Q: What does ML-r2SCAN+rVV10 give for Fr3La4Y3USe14 (Cmmm)?
A: The saturation magnetization is 0.025 T.

Task: estimate the ML-r2SCAN meta-GGA result for Sc3GdO6 (Cmc2_1) (at a temperature of 300 K).
Answer: frequency ω at which the normalized cumulative κ_L reaches 90% 254 cm-1

Q: What does ML-r2SCAN meta-GGA give for BiScO3 (Pnma) (at a temperature of 300 K)?
A: The percentage of κ_lat carried by phonon coherences is 18.2.

Q: What does ML-r2SCAN shifted to the HSE06 gap give for NaU2RhO6 (R3)?
A: The refractive index at 589 nm for light polarized along c is 2.59.